# Surrogate-model predictions for real and hypothetical materials

ML-r2SCAN+rVV10 run on C2H8N6O2 (Pna21) finished: crystal density = 1.61 g/cc